Predictions of a model fitted to DFT for known or invented materials (not simulated directly).

Crystal & Space group & System & Method & Remark & Result \\
\hline
monoclinic CuSi23O48 & C2 & - & ML-DFT (r2SCAN) & - & high-frequency dielectric constant 2.7 \\
P-3m1 MgO2H2(0001) on P-3m1 SrZn2P2(0001) & - & - & ML-r2SCAN+rVV10 with HSE06 band edges & - & valence band discontinuity ΔE_v (positive if higher in MgO2H2) -2.5 eV \\
amorphous Si94Li6 oxide & - & - & ML-r2SCAN with HSE06's shift & a learned potential made the glass; this method failed a lab check & estimated optical gap E_opt from Tauc extrapolation 7.8 eV \\
orthorhombic Ta2Zn2Ir2PtRh3 & Ibam & - & ML-DFT (r2SCAN) & - & estimated E_g 0.0 eV \\
monoclinic Ca2Pt3O8 (1 1 0) & C2/m & from the bulk band edges & ML-DFT (r2SCAN) & - & VBM depth below vacuum 5.3 eV \\
InGaP2(001) covered by HfNi2Si2 & - & - & ML-r2SCAN with HSE06 band edges & this method failed a lab check & n-type Schottky barrier height 0.9 eV \\
β-Al0.5In0.25Ga1.25O3/β-Al1.5In0.5O3 on β-Al0.75Ga1.25O3(001) & - & - & an ML model of a dielectric-dependent hybrid + spin-orbit coupling & this method failed a lab check & valence band discontinuity ΔE_v (positive if higher in β-Al0.5In0.25Ga1.25O3) 0.3 eV \\
amorphous P65Te35 (at.%) & - & - & ML-r2SCAN+rVV10 & a learned potential made the glass & mass density 4.1 g/cc \\
monoclinic Ac2Si3O8 (1 0 2) & P2_1/c & - & ML-r2SCAN+rVV10 & - & VBM depth below vacuum 4.8 eV \\
rhombohedral Ni4CuZn3 & R-3m & - & ML-DFT (r2SCAN) & - & estimated E_g 0.0 eV \\
Ir-doped Ni at 500 K & - & - & ML-DFT (r2SCAN) & - & Gibbs energy of GB segregation -0.2 eV \\
tetragonal LaVO4 & P4/nbm & - & ML-DFT (r2SCAN) & - & electronic part of the relative permittivity at the r²SCAN level 4.4 \\
rhombohedral SrSiH & R3m & - & ML-DFT (r2SCAN) & - & effective mass (holes) 0.6 m_e \\
YAs on AlN(000-1) & - & - & ML-DFT (r2SCAN) & - & interfacial energy per unit area (γ_int) 2.1 J/m^2 \\
NbY2 & R-3m & neutral Y vacancy, Y-rich & ML-DFT (r2SCAN) & - & formation energy E_f 2.2 eV \\
hexagonal NMgBa & P-6m2 & - & ML-DFT (r2SCAN) & without LO-TO splitting & highest Γ-point phonon frequency 521 1/cm \\
Au2Se3O10 homobilayer & - & - & ML-r2SCAN+rVV10 & this method failed a lab check & work of separation 0.40 J/m^2 \\
monoclinic Cu2TiS3 & P2_1/m & - & ML-r2SCAN+rVV10 & - & bulk modulus 44 GPa \\
hexagonal Ba4Zr2CdIn3Au2 & P-6m2 & - & ML-DFT (r2SCAN) & - & E_form -0.5 eV/atom \\
amorphous Al35La34Ta31 oxide & - & - & ML-DFT (r2SCAN) & a learned potential made the glass & ΔE_form -3.3 eV/atom \\
single-layer SnS2 contacted by W(100) & - & - & ML-r2SCAN+rVV10 with HSE06 band edges & this method failed a lab check & n-type Schottky barrier height 0.7 eV \\
crystalline Nb3RuC4 on a-HfO2 & - & - & ML-DFT (r2SCAN) & a learned potential made the glass & ideal work of separation with unrelaxed surfaces 1.4 J/m^2 \\
orthorhombic ordered CoGa0.75Al0.25 & Pmmm & - & ML-DFT (r2SCAN) & - & free-carrier plasma frequency 4.1 eV \\
orthorhombic In24NbV7O56 & Fmm2 & neutral Vac_O, in the oxygen-rich limit & ML-DFT (r2SCAN) & - & formation energy E_f 2.5 eV \\